Machine-learning estimates, not calculations

LuRh<sub>2</sub>(110) (Fd-3m) on top of Pd<sub>2</sub>B(101) (Pnnm)
functional: ML-r2SCAN+rVV10
work of separation: 3.7 J/m²

Ba<sub>2</sub>TiO<sub>4</sub>(10-1) (P2<sub>1</sub>/c) on top of TaRuSb(110) (F-43m)
functional: ML-r2SCAN+rVV10
work of separation: 1.7 J/m²

ζ-Fe2N-type W<sub>2</sub>C(111) covered by Al(111)
functional: ML-r2SCAN+rVV10
remark: this method has passed no lab check, and failed one on pairs that react
work of separation: 3.2 J/m²

PrCd(111) (Pm-3m) on top of Ir(100) (Fm-3m)
functional: ML-r2SCAN+rVV10
work of separation: 4.2 J/m²

R-3c FeBO3(10-11) on Pnma SnS(100)
functional: ML-r2SCAN+rVV10
work of separation: 0.5 J/m²

Ta<sub>2</sub>C(01-11) (P-3m1) on top of SiC(110) (F-43m)
functional: ML-r2SCAN+rVV10
remark: this method failed a lab check: work of separation
work of separation: 3.4 J/m²

In(001) (I4/mmm) on top of Ni(100) (Fm-3m)
functional: ML-r2SCAN+rVV10
work of separation: 2.8 J/m²

P4/mmm PdHg(101) on R-3m CuAlO2(01-12)
functional: ML-r2SCAN+rVV10
remark: this method failed a lab check: work of separation
work of separation: 0.8 J/m²

Sr(10-10) (P6<sub>3</sub>/mmc) on top of LaS(100) (Fm-3m)
functional: ML-r2SCAN+rVV10
work of separation: 0.7 J/m²

CoAl<sub>2</sub>O<sub>4</sub>(110) (Fd-3m) on top of Ge(110) (Fd-3m)
functional: ML-r2SCAN+rVV10
work of separation: 1.4 J/m²

SrSnO<sub>3</sub>(010) (Pnma) on top of Mg<sub>3</sub>NF<sub>3</sub>(100) (Pm-3m)
functional: ML-r2SCAN+rVV10
work of separation: 3.2 J/m²

Ir(110) (Fm-3m) on top of Nb<sub>3</sub>B<sub>4</sub>(001) (Immm)
functional: ML-r2SCAN+rVV10
work of separation: 5.5 J/m²

MgTe(10-10) (P6<sub>3</sub>mc) on top of BiO<sub>2</sub>(111) (C2/c)
functional: ML-r2SCAN+rVV10
work of separation: 1.6 J/m²

TiRe(110) (Pm-3m) on top of Y<sub>6</sub>WO<sub>12</sub>(10-11) (R-3)
functional: ML-r2SCAN+rVV10
remark: this method failed a lab check: work of separation
work of separation: 1.9 J/m²

MgSb<sub>2</sub>O<sub>6</sub>(101) (P4<sub>2</sub>/mnm) on top of CuAlO<sub>2</sub>(11-20) (R-3m)
functional: ML-r2SCAN+rVV10
work of separation: 1.2 J/m²

Fm-3m Ir(100) on R-3m Pt3Te4(0001)
functional: ML-r2SCAN+rVV10
work of separation: 2.5 J/m²

Ti-terminated 211 MAX-type Ti<sub>2</sub>GaC(0001) covered by TiAl(101)
functional: ML-r2SCAN+rVV10
remark: this method has passed no lab check, and failed one on pairs that react
work of separation: 4 J/m²

TiSb<sub>2</sub>(112) (I4/mcm) on top of WS<sub>2</sub>(0001) (P6<sub>3</sub>/mmc)
functional: ML-r2SCAN+rVV10
remark: this method failed a lab check: work of separation
work of separation: 0.4 J/m²

SiO<sub>2</sub>(01-11) (P3<sub>2</sub>21) on top of BaMg<sub>2</sub>Bi<sub>2</sub>(0001) (P-3m1)
functional: ML-r2SCAN+rVV10
work of separation: 1.8 J/m²

HfRu(110) (Pm-3m) on top of HfSe<sub>3</sub>(001) (P2<sub>1</sub>/m)
functional: ML-r2SCAN+rVV10
remark: this method failed a lab check: work of separation
work of separation: 2 J/m²

HfSiS(001) (P4/nmm) on top of Co<sub>2</sub>MnAl(100) (Fm-3m)
functional: ML-r2SCAN+rVV10
work of separation: 1.8 J/m²

CoSn<sub>2</sub>(110) (I4/mcm) on top of C(111) (Fd-3m)
functional: ML-r2SCAN+rVV10
remark: this method failed a lab check: work of separation
work of separation: 3.1 J/m²

I4/mcm Hf2Si(101) on I4/mmm Sr4P2O(110)
functional: ML-r2SCAN+rVV10
remark: this method failed a lab check: work of separation
work of separation: 1.2 J/m²

Pm-3m Ti3AlN(110) on Fm-3m Ba2MgWO6(110)
functional: ML-r2SCAN+rVV10
remark: this method failed a lab check: work of separation
work of separation: 2.6 J/m²

Ag<sub>3</sub>PS<sub>4</sub>(010) (Pmn2<sub>1</sub>) on top of Ag<sub>2</sub>ZnSiS<sub>4</sub>(010) (Pc)
functional: ML-r2SCAN+rVV10
work of separation: 0.7 J/m²

Sb<sub>2</sub>Te(0001) (P-3m1) on top of Cr<sub>3</sub>C(010) (Pnma)
functional: ML-r2SCAN+rVV10
work of separation: 2.9 J/m²

NbAu<sub>2</sub>(10-10) (P6/mmm) on top of Nb<sub>3</sub>Ge(111) (Pm-3n)
functional: ML-r2SCAN+rVV10
work of separation: 4.6 J/m²

IrSi(101) (Pnma) on top of MoSe<sub>2</sub>(0001) (P6<sub>3</sub>/mmc)
functional: ML-r2SCAN+rVV10
remark: this method failed a lab check: work of separation
work of separation: 0.5 J/m²

Al(111) (Fm-3m) on top of SrMg<sub>2</sub>N<sub>2</sub>(0001) (P-3m1)
functional: ML-r2SCAN+rVV10
remark: this method failed a lab check: work of separation
work of separation: 1.3 J/m²

LaNbO<sub>4</sub>(22-1) (C2/c) on top of K<sub>2</sub>O(111) (Fm-3m)
functional: ML-r2SCAN+rVV10
work of separation: 0.3 J/m²

NiGe(001) (Pnma) on top of K<sub>2</sub>PdCl<sub>4</sub>(100) (P4/mmm)
functional: ML-r2SCAN+rVV10
remark: this method failed a lab check: work of separation
work of separation: 0.3 J/m²

TaAs(101) (I4<sub>1</sub>md) on top of KBr(110) (Fm-3m)
functional: ML-r2SCAN+rVV10
remark: this method failed a lab check: work of separation
work of separation: 0.4 J/m²